Estimates for ideal, clean interfaces

ScPt3(100)/Ni3N(0001) interface by ML-predicted r²SCAN+rVV10 → interface separation energy 4.1 J/m^2
C2/c CaGa4O7(20-1) on Pnma GeS(100) by ML-predicted r²SCAN+rVV10 → interface separation energy 1.1 J/m^2
TiSe2(0001)/Mo3Ga(111) interface by ML-predicted r²SCAN+rVV10 → interface separation energy 2.2 J/m^2
P-6m2 MoC(11-20) on P3121 AlAsO4(10-12) by ML-predicted r²SCAN+rVV10 (remark: this method failed a lab check: work of separation) → interface separation energy 2.7 J/m^2